{"formula": "a-As–S (62 at.% As and 38 at.% S)", "xc": "ML-r2SCAN+rVV10", "remark": "a learned potential made the glass", "density [g/cm³]": 3.69}